# Surrogate-model predictions for materials that may not exist

We ran ML-r2SCAN on a neutral Si vacancy in HfVSi (P4/nmm) (Si-rich) and found that its formation energy is 4.34 eV.

We ran ML-r2SCAN on a neutral oxygen-site vacancy in tetragonal Nb₂O₅Sr₂ (I4/mmm, tetragonal) (O-rich limit) and found that its formation energy is 5.91 eV.

When a neutral oxygen-site vacancy in triclinic Li₄Mo₅O₁₀ (P1, triclinic) (O-rich limit) is calculated with ML-r2SCAN+U, the formation energy is 4.60 eV.

We ran ML-r2SCAN+rVV10 on a neutral S vacancy in RbNd2CuS4 (Cmcm) (S-rich) and found that its formation energy is 4.14 eV.

We ran ML-r2SCAN on a neutral Bi vacancy in Bi2S2Se (I4/mmm) (Bi-rich) and found that its formation energy is 2.59 eV.

When a neutral indium-site vacancy in tetragonal GaHf₆In (P4/mmm, tetragonal) (In-rich limit) is calculated with ML-r2SCAN, the formation energy is 3.44 eV.

When a neutral N vacancy in SrTiN2 (P4/nmm) (N-rich) is calculated with ML-r2SCAN, the formation energy is 3.11 eV.

We ran ML-r2SCAN on a neutral cobalt-site vacancy in triclinic CoMg₄O₅ (P-1, triclinic) (Co-rich limit) and found that its formation energy is 3.20 eV.